Machine-learning estimates, not calculations

## beta-gallium oxide in C2/m, molybdenum-lanthanum pair (Mo_Ga–La_Ga)
ML-estimated HSE06 hybrid DFT results
binding energy (positive if they attract) (La_Ga(0) + Mo_Ga(+2) → La_Ga–Mo_Ga(+2)): 0.09 eV